Learned estimates of DFT results for known or invented materials (not simulated directly).

Within ML-r²SCAN, a CoSi2 contact on CdZnTe2 (110) is found to have an areal energy density of the interface of 1.5 J/m2.
Within ML-r²SCAN, a Sc5Pb3 contact on InAlAs2 (001) is found to have an areal energy density of the interface of -0.8 J/m2.
Within ML-r²SCAN, a MgY contact on ZnO (000-1) is found to have an areal energy density of the interface of -7.1 J/m2.
a Be contact on CdS (000-1) was studied in ML-r²SCAN, where its areal energy density of the interface equals 0.8 J/m2.
Ti2Pd on InAlAs2(110) was studied in ML-r²SCAN, where its areal energy density of the interface equals 0.4 J/m2.
Within ML-r²SCAN, a Gd3Si5 contact on GaN (000-1) is found to have an areal energy density of the interface of 0.4 J/m2.
Within ML-r²SCAN, a CuGa2 contact on c-BN (110) is found to have an areal energy density of the interface of 3.5 J/m2.
Within ML-r²SCAN, a RhGa contact on AlP (001) is found to have an areal energy density of the interface of 0.9 J/m2.
a VAu2 contact on AlAs (001) was studied in ML-r²SCAN, where its areal energy density of the interface equals 0.7 J/m2.
Within ML-r²SCAN, Gd on 3C-SiC(110) is found to have an areal energy density of the interface of 0.7 J/m2.
Within ML-r²SCAN, an Yb3Si5 contact on Ga2AsP (110) is found to have an areal energy density of the interface of 0.0 J/m2.
Within ML-r²SCAN, a Re3B contact on BAs (110) is found to have an areal energy density of the interface of 2.1 J/m2.